LiAl$_3$O$_5$ (Pna2$_1$), absolute temperature 300 K by ML-r²SCAN => lattice thermal diffusivity 2.87 mm²/s
Zr$_3$TeSe$_2$ (P$\bar{6}$2m) by ML-r²SCAN => mean interband ε2 from 800 to 2500 nm 32.8
CrGeTaN$_4$ (P4$_1$22) by ML-r²SCAN + SOC => valence spin splitting 0.02 meV
Sr$_2$CoPdO$_4$ (Pmn2$_1$) by ML-HSE06 => refractive index 2.16